Estimates from a network trained on simulations for real and hypothetical materials (not simulated directly)

Ti<sub>3</sub>Ge<sub>7</sub>O<sub>20</sub> [Cmmm] was studied in ML-DFT-r2SCAN (remark: without LO-TO splitting), where its maximum zone-center phonon frequency (no LO-TO splitting) equals 850 1/cm.
Within ML-r2SCAN+rVV10, Ni3MnSe4 [P-43m] (remark: without LO-TO splitting) is found to have a maximum zone-center phonon frequency (no LO-TO splitting) of 297 1/cm.